monoclinic Ca4La9Ru3Sr2 [C2/m, No. 12] by ML-DFT (r2SCAN) → degree of spin polarization of the current -2 %
tetragonal KNi2S2 [I4/mmm, No. 139] by ML-DFT (r2SCAN) → degree of spin polarization of the current -32 %
orthorhombic Co2LaNi5 [Immm, No. 71] by ML-DFT (r2SCAN) → degree of spin polarization of the current 45 %
AlCoSb [P4/nmm] by ML-DFT (r2SCAN) → degree of spin polarization of the current 39 %
monoclinic Au5Ga2Ni5 [C2/m, No. 12] by ML-DFT (r2SCAN) → degree of spin polarization of the current 37 %
rhombohedral Ag2La15Mn10O45Pd3 [R3m, No. 160] by ML-r²SCAN+U → degree of spin polarization of the current 99 %
tetragonal Ir4Ni15Zn [P4/mmm, No. 123] by ML-DFT (r2SCAN) → degree of spin polarization of the current 38 %
tetragonal RuSb2Sc3 [P4/mmm, No. 123] by ML-DFT (r2SCAN) → degree of spin polarization of the current 9 %